About these data: all values are estimated by a machine-learned model of the named method and are neither calculated nor measured. Some random noise has been added.

Surrogate r2SCAN puts the interfacial dopant segregation energy for the Er/Si(111) interface with an extra Mn atom between lattice sites (remark: an idealized interface) at about -1.14 eV.
In the case of the YZn3 (relaxed from COD 2106397)/Si(110) heterointerface hosting a single Hf interstitial (remark: an idealized interface), the best-site segregation energy from surrogate r2SCAN is -2.73 eV.
[surrogate r2SCAN] The minimum segregation energy (interface minus semiconductor interior, at the most favourable site) for As at a site normally held by Ge at the boundary between Ge(110) and a film of Ag (remark: an idealized interface) is -1.29 eV.
What does surrogate r2SCAN give for the minimum segregation energy (interface minus semiconductor interior, at the most favourable site) of vanadium at an interstitial site at the buried interface of Nb5Si3-covered SiGe(001) (remark: an idealized interface)? about -2.2 eV.
Estimated segregation energy (final minus initial energy as the dopant leaves the semiconductor interior for the best interface site) for P at a site normally held by Si at the interface between RuO2 and Si(110) (remark: an idealized interface) (surrogate r2SCAN): -0.6 eV.
